# Estimates from a network trained on simulations for known or invented materials

1. largely disordered AuTi gate electrode on a-ZrO2, interfacial oxygen 4.5 nm⁻²: ML-r²SCAN (remark: a learned potential made the glass) ideal work of separation with unrelaxed surfaces 3.79 J/m²
2. crystalline MoIr gate electrode on a-Al2O3, interfacial oxygen 4.5 nm⁻²: ML-r²SCAN (remark: a learned potential made the glass) ideal work of separation with unrelaxed surfaces 2.18 J/m²
3. V3Pd gate electrode on a-Al2O3: ML-r²SCAN (remark: a learned potential made the glass) ideal work of separation with unrelaxed surfaces 2.11 J/m²
4. Ba3Cd gate electrode on a-HfSiO4: ML-r²SCAN (remark: a learned potential made the glass) ideal work of separation with unrelaxed surfaces 2.48 J/m²